Machine-learning estimates, not calculations

{"compound": "m-HfO2", "system": "first-neighbour pair formed by the Ba-on-Hf substitution and interstitial Na", "method": "estimated HSE06", "remark": "shallow levels aren't counted", "transition level above valence band (+1/-1) [eV]": 1.39}
{"compound": "3C-SiC", "system": "nearest-neighbour configuration of Cl occupying one Si site and the Si monovacancy", "method": "ML-predicted HSE06", "binding energy for all-neutral constituents [eV]": 2.77}